* LiLuF$_{4}$ [No. 44]: ML-r²SCAN effective mass of holes 6.1 m_0
* LaTiSbO$_{6}$(210) surface [No. 33]: ML-r²SCAN ionization potential (IP) 6.64 eV
* ZrNbS$_{4}$ bilayer: ML-r2SCAN+rVV10 (remark: this method failed a lab check) ideal work of separation 0.328 J m-2
* LaAl$_{2}$In$_{2}$Pd [No. 63]: ML-r²SCAN predicted band gap E$_{g}$ 0.00 eV
* Te$_{2}$S [No. 5]: ML-r2SCAN and r2SCAN+rVV10 high-frequency relative permittivity 17.6
* KNaAgSbS$_{4}$ [No. 82]: ML-r2SCAN+rVV10 shear modulus μ 10.4 GPa
* MgHgS2 [Pmn21], (110) surface, from the bulk band edges: ML-r2SCAN+rVV10 ionization potential (IP) 6.19 eV
* HgCrF$_{7}$ [No. 2]: ML-r2SCAN+rVV10 effective mass of holes 9.3 m_0